Machine-learning estimates, not calculations

Pbcn BiVO4(010) on Fm-3m RbI(100) / ML-r²SCAN+rVV10 / work per unit area to separate the interface into two free surfaces 0.5 J m-2
tetragonal SrHCl (001)/monoclinic Te2O5 (001) / ML-r²SCAN+rVV10 / work per unit area to separate the interface into two free surfaces 0.4 J m-2
cubic CdTe (110)/cubic perovskite RbCaF3 (110) / ML-r²SCAN+rVV10 / work per unit area to separate the interface into two free surfaces 0.6 J m-2
F-43m NiMnSb(110) on I-42d CdGeAs2(101) / ML-r²SCAN+rVV10 (remark: this method failed a lab check: work of separation) / work per unit area to separate the interface into two free surfaces 1.3 J m-2
B1 LiH (100)/tetragonal Si3Ge (112) [diamond structure (110)] / ML-r²SCAN+rVV10 / work per unit area to separate the interface into two free surfaces 0.5 J m-2
P4/mbm V3B2(100) on P-3m1 Ag2F(01-11) / ML-r²SCAN+rVV10 / work per unit area to separate the interface into two free surfaces 3 J m-2
Fm-3m Cu(100) on I41/amd CaCrO4(110) / ML-r²SCAN+rVV10 (remark: this method failed a lab check: work of separation) / work per unit area to separate the interface into two free surfaces 0.9 J m-2
tetragonal Pd4S (100)/NaCl-type KH (110) / ML-r²SCAN+rVV10 (remark: this method failed a lab check: work of separation) / work per unit area to separate the interface into two free surfaces 1.7 J m-2
CrB-type TaB (001)/monoclinic Hf2Te (001) / ML-r²SCAN+rVV10 / work per unit area to separate the interface into two free surfaces 2.4 J m-2
monoclinic ZrTe3 (10-1)/orthorhombic BaSiN2 (010) / ML-r²SCAN+rVV10 (remark: this method failed a lab check: work of separation) / work per unit area to separate the interface into two free surfaces 0.6 J m-2
WC-type ZrTe (10-10)/tetragonal TiGa3 (101) / ML-r²SCAN+rVV10 / work per unit area to separate the interface into two free surfaces 1 J m-2
cubic Laves phase LuIr2 (110)/cubic BaSnO3 (110) / ML-r²SCAN+rVV10 (remark: this method failed a lab check: work of separation) / work per unit area to separate the interface into two free surfaces 3 J m-2
Pm-3m ScPt3(100) on Pm-3m LaSn3(110) / ML-r²SCAN+rVV10 / work per unit area to separate the interface into two free surfaces 2.9 J m-2
P-62m TaN(11-20) on P4/nmm NdOCl(001) / ML-r²SCAN+rVV10 (remark: this method failed a lab check: work of separation) / work per unit area to separate the interface into two free surfaces 0.4 J m-2
P4/mbm V3B2(201) on P4/nmm Ta2Se(001) / ML-r²SCAN+rVV10 / work per unit area to separate the interface into two free surfaces 1.3 J m-2
tetragonal SnF4 (001)/cubic PtP2 (100) / ML-r²SCAN+rVV10 / work per unit area to separate the interface into two free surfaces 0.7 J m-2
cubic SrS (100)/tetragonal InGaAs2 (100) [zincblende (110)] / ML-r²SCAN+rVV10 / work per unit area to separate the interface into two free surfaces 0.4 J m-2
face-centered cubic Au (111)/orthorhombic BaPdS2 (010) / ML-r²SCAN+rVV10 (remark: this method failed a lab check: work of separation) / work per unit area to separate the interface into two free surfaces 0.9 J m-2
P63/mmc V2AlC(0001) on P4/nmm Ta2Se(001) / ML-r²SCAN+rVV10 / work per unit area to separate the interface into two free surfaces 2.2 J m-2
cubic TiC (100)/hexagonal MnAs (10-11) / ML-r²SCAN+rVV10 / work per unit area to separate the interface into two free surfaces 1.8 J m-2
face-centered cubic Pt (111)/Cu3Au-type NbIr3 (110) / ML-r²SCAN+rVV10 / work per unit area to separate the interface into two free surfaces 4.8 J m-2
Td-TaIrTe4 (001)/hexagonal Hf (0001) / ML-r²SCAN+rVV10 / work per unit area to separate the interface into two free surfaces 1.7 J m-2
fcc Cu (100)/cubic AuZn (111) / ML-r²SCAN+rVV10 / work per unit area to separate the interface into two free surfaces 2.7 J m-2
hexagonal Pd2Ge (11-21)/trigonal BaSb2O6 (10-11) / ML-r²SCAN+rVV10 (remark: this method failed a lab check: work of separation) / work per unit area to separate the interface into two free surfaces 1.2 J m-2